Surrogate-model predictions

a TiSb$_2$ (110) [I4/mcm]/HfTe$_3$ (001) [P2$_1$/m] junction was studied in ML-estimated r²SCAN+rVV10, where its ideal work of separation (W$_{sep}$) equals 0.81 J/m^2. Within ML-estimated r²SCAN+rVV10, a RuAl (100) [Pm$\bar{3}$m]/Sr$_2$NI (0001) [R$\bar{3}$m] junction (remark: this method failed a lab check: work of separation) is found to have an ideal work of separation (W$_{sep}$) of 0.9 J/m^2. a HfO$_2$ (100) [P4$_2$/nmc]/RbLaO$_2$ (10$\bar{1}$4) [R$\bar{3}$m] junction was studied in ML-estimated r²SCAN+rVV10, where its ideal work of separation (W$_{sep}$) equals 1.89 J/m^2. a NiTe$_2$ (0001) [P$\bar{3}$m1]/Nb$_2$Se (001) [C2/m] junction was studied in ML-estimated r²SCAN+rVV10, where its ideal work of separation (W$_{sep}$) equals 0.8 J/m^2. Fm-3m NbN(100) on P4/nmm ThOTe(001) was studied in ML-estimated r²SCAN+rVV10 (remark: this method failed a lab check: work of separation), where its ideal work of separation (W$_{sep}$) equals 0.76 J/m^2. Within ML-estimated r²SCAN+rVV10, a PrB$_6$ (111) [Pm$\bar{3}$m]/LaInO$_3$ (110) [Pnma] junction (remark: this method failed a lab check: work of separation) is found to have an ideal work of separation (W$_{sep}$) of 1.66 J/m^2. a NiB (111) [Cmcm]/GeTe (100) [Fm$\bar{3}$m] junction was studied in ML-estimated r²SCAN+rVV10 (remark: this method failed a lab check: work of separation), where its ideal work of separation (W$_{sep}$) equals 1.02 J/m^2. a ScAl$_3$C$_3$ (0001) [P6$_3$/mmc]/NaBiO$_3$ (0001) [R$\bar{3}$] junction was studied in ML-estimated r²SCAN+rVV10, where its ideal work of separation (W$_{sep}$) equals 3.68 J/m^2. Within ML-estimated r²SCAN+rVV10, Pm-3m Pd3Sn(111) on Fd-3m MgAl2O4(111) (remark: this method failed a lab check: work of separation) is found to have an ideal work of separation (W$_{sep}$) of 2.26 J/m^2. Within ML-estimated r²SCAN+rVV10, Pm-3n Nb3Te(111) on Pm-3m PrHg(100) is found to have an ideal work of separation (W$_{sep}$) of 2.75 J/m^2. Within ML-estimated r²SCAN+rVV10, a TbTe (100) [Fm$\bar{3}$m]/NiS (10$\bar{1}$1) [R3m] junction is found to have an ideal work of separation (W$_{sep}$) of 1.56 J/m^2. Within ML-estimated r²SCAN+rVV10, an Al (100) [Fm$\bar{3}$m]/Zr$_3$AlN (001) [Cmcm] junction is found to have an ideal work of separation (W$_{sep}$) of 2.8 J/m^2. Within ML-estimated r²SCAN+rVV10, a PtTe (0001) [R$\bar{3}$m]/Sc$_5$Ge$_3$ (0001) [P6$_3$/mcm] junction is found to have an ideal work of separation (W$_{sep}$) of 1.83 J/m^2. Within ML-estimated r²SCAN+rVV10, a TiAl (001) [P4/mmm]/Ru$_4$Si$_3$ (001) [Pnma] junction is found to have an ideal work of separation (W$_{sep}$) of 4.76 J/m^2. Within ML-estimated r²SCAN+rVV10, a Hf (0001) [P6$_3$/mmc]/ScAuSn (110) [F$\bar{4}$3m] junction (remark: this method failed a lab check: work of separation) is found to have an ideal work of separation (W$_{sep}$) of 3.18 J/m^2. Within ML-estimated r²SCAN+rVV10, anti-rutile-structured Ti$_2$N (111) with a Cu (001) overlayer (remark: this method has passed no lab check, and failed one on pairs that react) is found to have a separation work of 2.85 J/m^2. Within ML-estimated r²SCAN+rVV10, a FeNi$_3$ (111) [Pm$\bar{3}$m]/TiAl (101) [P4/mmm] junction is found to have an ideal work of separation (W$_{sep}$) of 4.6 J/m^2. a TaO$_2$ (101) [P4$_2$/mnm]/Sr$_4$As$_2$O (101) [I4/mmm] junction was studied in ML-estimated r²SCAN+rVV10 (remark: this method failed a lab check: work of separation), where its ideal work of separation (W$_{sep}$) equals 1.4 J/m^2. a PdCu$_3$ (110) [Pm$\bar{3}$m]/Cu (100) [Fm$\bar{3}$m] junction was studied in ML-estimated r²SCAN+rVV10, where its ideal work of separation (W$_{sep}$) equals 3.53 J/m^2. Within ML-estimated r²SCAN+rVV10, a Ba$_2$PbO$_4$ (001) [I4/mmm]/Ag$_2$SO$_4$ (001) [Fddd] junction is found to have an ideal work of separation (W$_{sep}$) of 0.82 J/m^2. an AgLaOS (001) [P4/nmm]/SnF$_4$ (001) [I4/mmm] junction was studied in ML-estimated r²SCAN+rVV10, where its ideal work of separation (W$_{sep}$) equals 0.47 J/m^2. Within ML-estimated r²SCAN+rVV10, P-6m2 MoP(0001) on P-3m1 MgBr2(0001) (remark: this method failed a lab check: work of separation) is found to have an ideal work of separation (W$_{sep}$) of 0.51 J/m^2. Within ML-estimated r²SCAN+rVV10, F-43m ZnTe(100) on P4/nmm CaHCl(001) is found to have an ideal work of separation (W$_{sep}$) of 0.17 J/m^2. a Zr$_2$Si (101) [I4/mcm]/MgS (100) [Fm$\bar{3}$m] junction was studied in ML-estimated r²SCAN+rVV10 (remark: this method failed a lab check: work of separation), where its ideal work of separation (W$_{sep}$) equals 1.09 J/m^2.